Compound & Space group & Theory & Predicted band-gap energy [eV] \\
\hline
ZnCl2 & P-3m1 & ML-HSE06 & 5.6 \\
Ca11InAl12N24 & Pm & ML-HSE06 & 0.7 \\
NiH21C22N5O9 & P21/c & ML-HSE06 & 3.5 \\
SrCaSi & Pnma & ML-GW (G0W0 from HSE06) & 1.1 \\